These calculated values have been blurred a little, so none is exact

With approximate DFT-r2SCAN, we obtain for Ga_{i} migration in α-quartz germanium dioxide (P3121) (q=+1) (remark: The lowest form's or the saddle's largest moves, in the smaller cell and then in HSE06, add up to over 0.8 Å, so HSE06's value is less sure) a migration barrier along [0 0 1] of 1.41 eV.
Calculations on O_{i} migration in ordered zinc-blende SiGe (F-43m) (q=0) with approximate DFT-r2SCAN (remark: The final single points moved r2SCAN's barrier by -0.16 eV, so it depends on the k-points, or on which electronic state a run finds) yield a migration energy (Em) for three-dimensional transport of 2.34 eV.
Calculations on diffusion of S-site N via S vacancies in zinc-blende ZnS (F-43m) (q=+1) with approximate DFT-r2SCAN yield a migration energy (Em) for three-dimensional transport of 2.35 eV.
Calculations on S migration by the interstitial mechanism in InP (F-43m) (zinc-blende, charge 0) with approximate DFT-HSE06 yield a migration energy (Em) for three-dimensional transport of 0.6 eV.
Calculations on Ta_{i} migration in zinc-blende ZnTe (F-43m) (q=+2, unpaired electrons: 3) with approximate DFT-r2SCAN (remark: The search reached its limit of time before it had tried every likely hop, so a lower path is likelier than usual; If the spin changes on the way, to 1 unpaired electrons, the barrier in r2SCAN could be as low as 1.74 eV) yield a migration energy (Em) for three-dimensional transport of 1.92 eV.
Calculations on diffusion of N-site As via N vacancies in rock-salt titanium nitride (Fm-3m) with approximate DFT-r2SCAN yield a migration energy (Em) for three-dimensional transport of 3.66 eV.
Calculations on F migration by the vacancy mechanism in MgO (Fm-3m) (rock-salt, on O's site, paired with a vacancy of O, charge +3) with approximate DFT-r2SCAN (remark: The guest and the vacancy have formal charges of one sign, so they may repel, and be kept together only by the definition) yield a migration energy (Em) for three-dimensional transport of 1.84 eV.
Calculations on diffusion of Ga-site Sn via Ga vacancies in β-gallium oxide (C2/m) (q=-2) with approximate DFT-HSE06 (remark: r2SCAN's barrier changed by -0.33 eV from the smaller supercell to the larger, so it may not be converged in the cell's size) yield a migration barrier along [0 1 0] of 2.95 eV.
With approximate DFT-r2SCAN, we obtain for Ti_{i} migration in wurtzite beryllium oxide (P63mc) (q=+2, unpaired electrons: 2) a migration barrier within the (0 0 1) plane of 0.43 eV.
Calculations on Sn migration by the interstitial mechanism in Si (Fd-3m) (diamond-cubic, charge 0) with approximate DFT-r2SCAN (remark: In r2SCAN a form with the displaced host atom further from the guest, or the host further rearranged, lies up to 0.1 eV below the lowest compact form) yield a migration energy (Em) for three-dimensional transport of 0.63 eV.
Calculations on As_{i} migration in 3C-silicon carbide (F-43m) (q=+1, unpaired electrons: 2) with approximate DFT-r2SCAN (remark: If the spin changes on the way, to 0 unpaired electrons, the barrier in r2SCAN could be as low as 3.18 eV; If the spin changes on the way, to 0 unpaired electrons, the barrier in HSE06 could be as low as 3.10 eV) yield a migration energy (Em) for three-dimensional transport of 3.26 eV.
With approximate DFT-HSE06, we obtain for In migration by the vacancy mechanism in AlAs (F-43m) (zinc-blende, on Al's site, paired with a vacancy of Al, charge -3) a migration energy (Em) for three-dimensional transport of 1.85 eV.
With approximate DFT-r2SCAN, we obtain for Au_{i} migration in wurtzite aluminum nitride (P63mc) (q=+1) a migration barrier within the (0 0 1) plane of 1.26 eV.
With approximate DFT-r2SCAN, we obtain for Cu migration by the interstitial mechanism in HfSiO4 (I41/amd) (zircon-type, charge +1) a migration barrier along [0 0 1] of 0.29 eV.
With approximate DFT-r2SCAN, we obtain for C_{i} migration in monoclinic hafnium oxide (P21/c) (q=-2) a migration barrier within the (1 0 0) plane of 1.83 eV.
With approximate DFT-r2SCAN, we obtain for diffusion of F-site O via F vacancies in fluorite-type calcium fluoride (Fm-3m) (q=0) a migration energy (Em) for three-dimensional transport of 1.35 eV.
Calculations on O_{i} migration in fcc copper (Fm-3m) with approximate DFT-r2SCAN yield a migration energy (Em) for three-dimensional transport of 0.5 eV.
With approximate DFT-r2SCAN, we obtain for Al migration by the interstitial mechanism in InGaZnO4 (P2/m) (ordered crystalline, charge +3) (remark: r2SCAN's barrier changed by +0.46 eV from the smaller supercell to the larger, so it may not be converged in the cell's size; In r2SCAN a form with the displaced host atom further from the guest, or the host further rearranged, lies up to 0.2 eV below the lowest compact form) a migration barrier along [0 1 0] of 1.33 eV.
With approximate DFT-r2SCAN, we obtain for Ga_{i} migration in bulk 2H-tungsten disulfide (P63/mmc) (q=+1) (remark: r2SCAN's barrier changed by -0.15 eV from the smaller supercell to the larger, so it may not be converged in the cell's size) a migration barrier within the (0 0 1) plane of 1.51 eV.
Calculations on Ag_{i} migration in orthorhombic yttrium fluoride (Pnma) (q=+1) with approximate DFT-r2SCAN yield a migration barrier along [0 1 0] of 0.19 eV.
Calculations on diffusion of O-site C via O vacancies in rutile titanium dioxide (P42/mnm) (q=0) with approximate DFT-r2SCAN (remark: The test that the top is a first-order saddle didn't settle) yield a migration energy (Em) for three-dimensional transport of 1.12 eV.